Within ML-DFT (r2SCAN), Y3Zn7Ga4 in C2/m is found to have an unscreened free-carrier plasma energy ħω_p of 3.69 eV.

Within ML-DFT (r2SCAN), BeAgGa in Fdd2 is found to have an unscreened free-carrier plasma energy ħω_p of 5.12 eV.

Within ML-r2SCAN+rVV10, BaPd2Bi2 in P4/nmm is found to have an unscreened free-carrier plasma energy ħω_p of 4.02 eV.

Within ML-DFT (r2SCAN), Y4FePt3 in Pmm2 is found to have an unscreened free-carrier plasma energy ħω_p of 3.41 eV.

Within ML-DFT (r2SCAN), Fe4RhIr3 in Pc is found to have an unscreened free-carrier plasma energy ħω_p of 2.96 eV.

LaYInAl in F-43m was studied in ML-DFT (r2SCAN), where its unscreened free-carrier plasma energy ħω_p equals 3.59 eV.

Zr2AgZn in P4/mmm was studied in ML-DFT (r2SCAN), where its unscreened free-carrier plasma energy ħω_p equals 4.50 eV.

Within ML-DFT (r2SCAN), Sr3Al5 in Cmcm is found to have an unscreened free-carrier plasma energy ħω_p of 2.58 eV.

Cu2MoO3 in P21/m was studied in ML-DFT (r2SCAN), where its unscreened free-carrier plasma energy ħω_p equals 2.00 eV.

MnGa9Ru2Rh2 in P-6m2 was studied in ML-DFT (r2SCAN), where its unscreened free-carrier plasma energy ħω_p equals 3.59 eV.

Sr2CaPdO6 in Fm-3m was studied in ML-DFT (r2SCAN), where its unscreened free-carrier plasma energy ħω_p equals 1.53 eV.

Within ML-DFT (r2SCAN), LiMnGe in P-62m is found to have an unscreened free-carrier plasma energy ħω_p of 3.11 eV.

Within ML-DFT (r2SCAN), Mg2RhPt in P4/mmm is found to have an unscreened free-carrier plasma energy ħω_p of 5.93 eV.

CsYSc2Te4 in R-3m was studied in ML-DFT (r2SCAN), where its unscreened free-carrier plasma energy ħω_p equals 2.83 eV.

Within ML-DFT (r2SCAN), Sc3InO2 in Pmmn is found to have an unscreened free-carrier plasma energy ħω_p of 1.83 eV.

La8Ir3NiSe4 in R-3m was studied in ML-r2SCAN+rVV10, where its unscreened free-carrier plasma energy ħω_p equals 2.97 eV.

MoZn9Sm2 in P4/mmm was studied in ML-DFT (r2SCAN), where its unscreened free-carrier plasma energy ħω_p equals 3.44 eV.

Within ML-DFT (r2SCAN), RhAg5Si2 in I4/mmm is found to have an unscreened free-carrier plasma energy ħω_p of 5.85 eV.

Zn5RuCo4 in P-1 was studied in ML-DFT (r2SCAN), where its unscreened free-carrier plasma energy ħω_p equals 3.60 eV.

Within ML-DFT (r2SCAN), Ni4CdN in C2/c is found to have an unscreened free-carrier plasma energy ħω_p of 2.81 eV.

Within ML-DFT (r2SCAN), InAuO in P4/nmm is found to have an unscreened free-carrier plasma energy ħω_p of 3.06 eV.

Ni3InAu8 in R3m was studied in ML-DFT (r2SCAN), where its unscreened free-carrier plasma energy ħω_p equals 4.67 eV.

Ca2Ni7 in P63/mmc was studied in ML-DFT (r2SCAN), where its unscreened free-carrier plasma energy ħω_p equals 3.30 eV.

Within ML-DFT (r2SCAN), SrRuAlN in P4/nmm is found to have an unscreened free-carrier plasma energy ħω_p of 4.83 eV.

Zn6NiRhSe in P-3m1 was studied in ML-DFT (r2SCAN), where its unscreened free-carrier plasma energy ħω_p equals 4.71 eV.

Sc3Rh2Ca9 in Immm was studied in ML-DFT (r2SCAN), where its unscreened free-carrier plasma energy ħω_p equals 2.20 eV.

VMnNb4Si2 in R-3m was studied in ML-DFT (r2SCAN), where its unscreened free-carrier plasma energy ħω_p equals 2.70 eV.

LaMg4Ir2 in P42/mnm was studied in ML-DFT (r2SCAN), where its unscreened free-carrier plasma energy ħω_p equals 3.80 eV.

Within ML-DFT (r2SCAN), ScCuSi in P63/mmc is found to have an unscreened free-carrier plasma energy ħω_p of 3.45 eV.

Sr2LaIn in P4mm was studied in ML-DFT (r2SCAN), where its unscreened free-carrier plasma energy ħω_p equals 2.04 eV.

Within ML-DFT (r2SCAN), Mn5BeAl2 in P4/mbm is found to have an unscreened free-carrier plasma energy ħω_p of 3.27 eV.

Within ML-DFT (r2SCAN), Y3Li4SnS8 in R-3m is found to have an unscreened free-carrier plasma energy ħω_p of 1.71 eV.